Neural-network predictions for possibly hypothetical materials (not simulated directly)

Sr₄CaZn in P4/mmm, No. 123
functional: ML-r²SCAN
formation energy per atom: -0.05 eV atom⁻¹

Sr₃As₄O₁₂I₂ in R-3, No. 148
functional: ML-r²SCAN+rVV10
formation energy per atom: -2.00 eV atom⁻¹